Q: What does an ML model of the study of adsorption in HSE06+D4 (starting from r²SCAN's structures) give for the Zr6NbN7 (10-11) surface (R-3, no. 148)?
A: The ΔE_ads of H (HSE06-D4) is -1.1 eV.

Q: What does ML-DFT-HSE06 give for Hf2ZrNb3In7Co9 (Pbam, no. 55)?
A: The estimated bandgap is 0.0 eV.

Q: What does ML-HSE06+SOC give for the junction between Al0.5625In0.4375As and ZnTe0.625Se0.375, strained to AlAs (110) (remark: this method failed a lab check)?
A: The valence band offset (In0.4375Al0.5625As relative to ZnSe0.375Te0.625) is -0.1 eV.

Q: What does ML-RPBE give for the AcCuAs2 (0 0 1) surface (P2_1/m, no. 11)?
A: The adsorption energy of OH calculated with the RPBE functional is -0.9 eV.

Task: estimate the ML model of a dielectric-dependent hybrid+SOC result for the junction between Sr0.5Ca0.5Zr0.75Hf0.25O3 and AgNbO3, strained to NaSbO3 (001) (remark: this method failed a lab check).
Answer: valence band offset (Sr0.5Ca0.5Zr0.75Hf0.25O3 relative to AgNbO3) -1.3 eV

Task: estimate the ML-DFT-r2SCAN result for a Mo3Cd gate electrode on amorphous Al2O3 (remark: a learned potential made the glass).
Answer: unrelaxed work of separation 1.0 J/m²

Task: estimate the ML-r²SCAN+U result for SbCuS2 (P2_1/m, no. 11).
Answer: heat of formation -0.3 eV per atom

Q: What does ML-r²SCAN+rVV10 with HSE06 band edges give for the CaAgP(10-10) (P-62m)/CsCl(110) (Pm-3m) interface?
A: The valence band offset (CaAgP relative to CsCl) is 5.0 eV.

Q: What does ML-DFT-HSE06 give for Ti2O3(SO4) (C2/c, no. 15)?
A: The high-frequency relative permittivity is 4.1.

Task: estimate the ML-DFT-r2SCAN result for the CaSi4 (0 1 3) surface (Imma, no. 74).
Answer: surface energy σ 0.8 J/m²

Q: What does ML-r²SCAN+rVV10 give for MgTi2O5(001) (Cmcm) on top of Sr2PdO3(101) (Immm) (remark: this method failed a lab check)?
A: The work of separation W_sep is 1.5 J/m².

Task: estimate the ML-r²SCAN on a learned potential's paths result for O vacancy hopping in Er4MgPd3O12 (P3, no. 143) (path: the easiest).
Answer: migration barrier 0.9 eV

Task: estimate the ML-r²SCAN+rVV10 result for the (0001) surface of Pb2TmSbO6 (R-3).
Answer: surface energy σ 0.9 J/m²

Q: What does ML-DFT-r2SCAN give for Cu3Sn2Si (C2/c, no. 15)?
A: The estimated bandgap is 0.0 eV.

Q: What does ML-r²SCAN+rVV10 with HSE06 band edges give for the NaI(110) (Fm-3m)/Si(100) (Fd-3m) interface?
A: The valence band offset (NaI relative to Si) is -2.3 eV.

Task: estimate the ML-DFT (LDA) result for the SrPd5 (20-21) surface (P6/mmm, no. 191).
Answer: surface energy σ 1.6 J/m²